These calculated values have been blurred a little, so none is exact

germanium, substitutional P on the Ge sublattice next to Sn replacing a Ge atom / approximate HSE06 / neutral complex dissociation energy: 0.02 eV
h-BN (P63/mmc), B substituting for N with Be substituting for B as its nearest neighbour / approximate HSE06 (remark: B_N–Be_B(+1) may not be converged; B_N(+1) may not be converged) / stabilization energy of the pair in B_N(+1) + Be_B(0) → B_N–Be_B(+1): 3.35 eV
wurtzite AlN, nearest-neighbour pair of O at a site normally held by N and a vacancy on the Al sublattice / approximate HSE06 (remark: v_Al can rearrange into a lower defect) / binding energy (positive if they attract) (O_N(+1) + v_Al(-1) → O_N–v_Al(0)): 2.03 eV
hafnon (HfSiO4), complex of Si substituting for Hf and Y on the Hf site / approximate HSE06 / energy lowering upon pairing, Si_Hf(-2) + Y_Hf(-1) → Si_Hf–Y_Hf(-3): -0.85 eV